# Surrogate-model predictions for possibly hypothetical materials (not first-principles results)

ML-r2SCAN+U gives GaSc2O5 (C2/c) a hole density of states mass of 7.3 m_e.

ML-r2SCAN+U+rVV10 predicts that Li6MnCl8 (Fm-3m) has a hole density of states mass of 6.4 m_e.

ML-r2SCAN gives β-calcium pentafluoroaluminate a hole density of states mass of 15.4 m_e.

ML-r2SCAN predicts that NaBiCr₂O₈ (P3̄m1) has a hole density of states mass of 5.8 m_e.

ML-r2SCAN+U predicts that Ba₂GeF₆ (I4/mmm) has a hole density of states mass of 5.4 m_e.

ML-r2SCAN+rVV10 gives CsAlSe2 (Pbca) a hole density of states mass of 3.53 m_e.

ML-r2SCAN+rVV10 gives K₂CdZn₂Se₄ (C2/m) a hole density of states mass of 2.28 m_e.

ML-r2SCAN predicts that SrPdTeO₆ (P3̄1c) has a hole density of states mass of 11.9 m_e.

ML-r2SCAN+U+rVV10 predicts that GaZrI₄ (C2/m) has a hole density of states mass of 0.96 m_e.

ML-r2SCAN+rVV10 gives Mg₆Al₂TeSe₄O₄ (I4̄m2) a hole density of states mass of 2.81 m_e.

ML-r2SCAN predicts that Y₂ZnZrO₆ (Ama2) has a hole density of states mass of 3.37 m_e.

ML-r2SCAN predicts that BaSiTeO₆ (P312) has a hole density of states mass of 13.8 m_e.

ML-r2SCAN gives Li2Cu3(SeO3)4 (P-1) a hole density of states mass of 10.5 m_e.

ML-r2SCAN+U predicts that CuV₃(PO₄)₄ (Pm) has a hole density of states mass of 4.5 m_e.

ML-r2SCAN+rVV10 gives Na₅HCl₄ (I4/mmm) a hole density of states mass of 7.9 m_e.

ML-r2SCAN+rVV10 predicts that Li₆AlInSb₄ (P1̄) has a hole density of states mass of 0.76 m_e.

ML-r2SCAN+rVV10 gives Cs₂NaOF (Cmcm) a hole density of states mass of 9.2 m_e.

ML-r2SCAN predicts that LaYAs₂Se₃O₃ (R3m) has a hole density of states mass of 2.24 m_e.

ML-r2SCAN+rVV10 gives Be3In2Ge2Se11 (Cm) a hole density of states mass of 2.30 m_e.

ML-r2SCAN+rVV10 predicts that K6F5Cl (P3m1) has a hole density of states mass of 19.4 m_e.

ML-r2SCAN gives Bi₃TiSbO₉ (P2₁) a hole density of states mass of 6.9 m_e.

ML-r2SCAN+U+rVV10 gives RbMnICl₆ (Cm) a hole density of states mass of 5.1 m_e.

ML-r2SCAN+rVV10 gives C₈H₁₄MnCl₄As₆ (P2₁) a hole density of states mass of 11.2 m_e.

ML-r2SCAN+rVV10 gives CsRbCaBr₄ (I4mm) a hole density of states mass of 7.4 m_e.